{"compound": "hexagonal ordered Ta0.5Nb0.5Si2", "space_group": "P6222", "system": "(10-10) surface", "method": "an ML model of the study of adsorption in HSE06 (starting from r2SCAN's structures)", "H adsorption energy (HSE06) [eV]": -0.57}
{"compound": "tetragonal Ni4HfAs2", "space_group": "P42/mnm", "system": "(100) surface", "method": "ML-RPBE", "DFT-RPBE CH3 adsorption energy [eV]": 0.34}
{"compound": "tetragonal VBMo2P", "space_group": "P4/mbm", "system": "(310) surface", "method": "ML-RPBE", "ΔE_O (RPBE) [eV]": -1.43}
{"compound": "triclinic BiYO", "space_group": "P-1", "system": "(001) surface", "method": "ML-RPBE", "ΔE_H (RPBE) [eV]": -0.24}
{"compound": "tetragonal PrSbO4", "space_group": "I41/a", "system": "(001) surface", "method": "an ML model of the study of adsorption in HSE06 (starting from r2SCAN's structures)", "E_ads of H2O (HSE06) [eV]": -0.83}
{"compound": "TiNiGa", "space_group": "F-43m", "system": "(110) surface", "method": "ML-RPBE", "ΔE_H (RPBE) [eV]": -0.80}
{"compound": "HfReSi", "space_group": "P-62m", "system": "(0001) surface", "method": "an ML model of the study of adsorption in HSE06+D4 (starting from r2SCAN's structures)", "HSE06-D4 E_ad of H [eV]": -1.46}
{"compound": "tetragonal AgIn2TaY", "space_group": "I41/amd", "system": "(116) surface", "method": "an ML model of the study of adsorption in HSE06 (starting from r2SCAN's structures)", "H adsorption energy (HSE06) [eV]": -0.88}
{"compound": "monoclinic Hg2MgS3", "space_group": "Cc", "system": "(010) surface", "method": "an ML model of the study of adsorption in HSE06+D4 (starting from r2SCAN's structures)", "HSE06-D4 E_ad of C [eV]": 4.62}
{"compound": "HgCd2ZnTe4", "space_group": "P-4m2", "system": "(112) surface", "method": "an ML model of the study of adsorption in HSE06 (starting from r2SCAN's structures)", "E_ads of H2O (HSE06) [eV]": -0.53}
{"compound": "rhombohedral HfZr4N4", "space_group": "R-3m", "system": "(0001) surface", "method": "ML-RPBE", "DFT-RPBE CO adsorption energy [eV]": -2.76}
{"compound": "orthorhombic Ga3Cu2Ca", "space_group": "Cmcm", "system": "(100) surface", "method": "an ML model of the study of adsorption in HSE06+D4 (starting from r2SCAN's structures)", "HSE06-D4 E_ad of H [eV]": -0.45}
{"compound": "hexagonal InReZr4Se2", "space_group": "P-6m2", "system": "(10-10) surface", "method": "ML-RPBE", "DFT-RPBE N2 adsorption energy [eV]": -1.37}
{"compound": "Ta3Ir4Zn", "space_group": "P4/mmm", "system": "(110) surface", "method": "an ML model of the study of adsorption in HSE06 (starting from r2SCAN's structures)", "H adsorption energy (HSE06) [eV]": -0.92}
{"compound": "monoclinic PdIr2La4", "space_group": "C2", "system": "(001) surface", "method": "ML-RPBE", "ΔE_H (RPBE) [eV]": -0.56}
{"compound": "monoclinic WTa4Sb3As", "space_group": "Cm", "system": "(22-1) surface", "method": "ML-r²SCAN", "r2SCAN-calculated oxygen adsorption energy ΔE_O [eV]": -1.94}
{"compound": "Sr3Pt4Ga4", "space_group": "I-43m", "system": "(110) surface", "method": "an ML model of the study of adsorption in HSE06 (starting from r2SCAN's structures)", "S adsorption energy (HSE06) [eV]": -2.26}
{"compound": "orthorhombic InScBa2S5", "space_group": "Cmc21", "system": "(310) surface", "method": "ML-r²SCAN", "r2SCAN-calculated hydrogen adsorption energy ΔE_H [eV]": 0.50}
{"compound": "cubic WC", "space_group": "Fm-3m", "system": "(100) surface", "method": "ML-BEEF-vdW, on RPBE's structures", "energy of adsorption E_ad of hydrogen at the BEEF-vdW level [eV]": -0.14}
{"compound": "rhombohedral PaScS4", "space_group": "R-3m", "system": "(10-11) surface", "method": "an ML model of the study of adsorption in HSE06+D4 (starting from r2SCAN's structures)", "HSE06-D4 E_ad of S [eV]": 0.34}
{"compound": "tetragonal MoSeS", "space_group": "P4/nmm", "system": "(100) surface", "method": "an ML model of the study of adsorption in HSE06 (starting from r2SCAN+rVV10's structures)", "E_ads of CO (HSE06) [eV]": -1.25}
{"compound": "Ta7Al3", "space_group": "C2/m", "system": "(510) surface", "method": "ML-r²SCAN", "r2SCAN-calculated carbon adsorption energy ΔE_C [eV]": 0.55}
{"compound": "Ba2LaTaO6", "space_group": "C2/m", "system": "(001) surface", "method": "ML-r²SCAN", "r2SCAN-calculated hydrogen adsorption energy ΔE_H [eV]": 0.35}
{"compound": "orthorhombic PtMoSi", "space_group": "Pnma", "system": "(010) surface", "method": "ML-RPBE", "ΔE_H (RPBE) [eV]": -0.46}